Properties predicted by machine learning for possibly hypothetical materials.

Hg2SnSe4 (Pnma), (010) surface, from the bulk band edges by ML-HSE06 -> E_vac − E_VBM 6.08 eV
AgCd2AlSe4 (I-42m, #121), (101) surface plane, from the bulk band edges by ML-r2SCAN+rVV10 -> E_vac − E_VBM 5.91 eV
BeZn2P6 (Pna21, #33), (100) surface plane, from the bulk band edges by ML-r2SCAN+rVV10 -> E_vac − E_VBM 5.22 eV
Zn4Cu2SnS5I2 (P-1, #2), (1-10) surface plane, from the bulk band edges by ML-HSE06 -> E_vac − E_VBM 5.91 eV
Zn(BF4)2 (C2/m, #12), (201) surface plane, from the bulk band edges by ML-HSE06 -> E_vac − E_VBM 11.89 eV
BaCaGeO4 (P21/m), (010) surface, from the bulk band edges by ML-HSE06 -> E_vac − E_VBM 7.41 eV
CdZn3O4 (Pmn21, #31), (010) surface plane, from the bulk band edges by ML-r2SCAN -> E_vac − E_VBM 6.03 eV
KNbS5 (P21/c, #14), (100) surface plane, from the bulk band edges by ML-r2SCAN+rVV10 -> E_vac − E_VBM 4.75 eV
AgBS4O14 (P21/c), (011) surface, from the bulk band edges by ML-HSE06 -> E_vac − E_VBM 9.51 eV
Ag3GaSnO5 (P2/c, #13), (001) surface plane, from the bulk band edges by ML-r2SCAN -> E_vac − E_VBM 4.86 eV
BeB2C2 (Pm), (021) surface, from the bulk band edges by ML-HSE06 -> E_vac − E_VBM 5.44 eV
Sr3Cu2SnO8 (I4/mmm, #139), (100) surface plane, from the bulk band edges by ML-r2SCAN -> E_vac − E_VBM 5.93 eV
SrBe(PO4)F (Cc, #9), (010) surface plane, from the bulk band edges by ML-HSE06 -> E_vac − E_VBM 8.75 eV
Y2SO6 (P2/c, #13), (001) surface plane, from the bulk band edges by ML-HSE06 -> E_vac − E_VBM 7.17 eV
NiO (P3221, #154), (10-10) surface plane, from the bulk band edges by ML-r2SCAN+rVV10 -> E_vac − E_VBM 5.72 eV
Ag4SiO4 (P42/n, #86), (110) surface plane, from the bulk band edges by ML-r2SCAN -> E_vac − E_VBM 4.86 eV
BaSi2F10 (C2/c, #15), (021) surface plane, from the bulk band edges by ML-r2SCAN+rVV10 -> E_vac − E_VBM 10.11 eV
Li2MnVF6 (Cmc21, #36), (110) surface plane, from the bulk band edges by ML-r2SCAN -> E_vac − E_VBM 3.87 eV
Hg2WO4 (C2/c, #15), (110) surface plane, from the bulk band edges by ML-r2SCAN+U -> E_vac − E_VBM 6.70 eV
Ga4SbAs3 (P-43m, #215), (211) surface plane, from the bulk band edges by ML-r2SCAN+rVV10 -> E_vac − E_VBM 4.91 eV
Bi3As5O12 (P1, #1), (010) surface plane, from the bulk band edges by ML-r2SCAN -> E_vac − E_VBM 5.87 eV
YTa2NbO6 (Cmcm), (001) surface, from the bulk band edges by ML-HSE06 -> E_vac − E_VBM 2.90 eV
Zn2InAlO5 (P63/mmc, #194), (0001) surface plane, from the bulk band edges by ML-r2SCAN -> E_vac − E_VBM 6.12 eV
Ni2NbBO6 (C2/c, #15), (31-1) surface plane, from the bulk band edges by ML-r2SCAN+U -> E_vac − E_VBM 7.22 eV
ZrMnS4 (P1, #1), (021) surface plane, from the bulk band edges by ML-HSE06 -> E_vac − E_VBM 6.54 eV
C2O2N2Br2 (P212121, #19), (013) surface plane, from the bulk band edges by ML-r2SCAN -> E_vac − E_VBM 7.06 eV
LiPS (Pnma), (100) surface, from the bulk band edges by ML-HSE06 -> E_vac − E_VBM 4.85 eV
KSb(PO4)2 (R-3, #148), (0001) surface plane, from the bulk band edges by ML-HSE06 -> E_vac − E_VBM 7.10 eV
HgZnSe2 (I-42d, #122), (110) surface plane, from the bulk band edges by ML-r2SCAN+rVV10 -> E_vac − E_VBM 5.66 eV
Lu2AgCuO4 (P-6m2, #187), (0001) surface plane, from the bulk band edges by ML-r2SCAN -> E_vac − E_VBM 3.61 eV
Hf3In2Ga4Au6S18 (P4/nmm, #129), (100) surface plane, from the bulk band edges by ML-HSE06 -> E_vac − E_VBM 5.94 eV
BaAgBiS3 (P21/m, #11), (110) surface plane, from the bulk band edges by ML-HSE06 -> E_vac − E_VBM 4.74 eV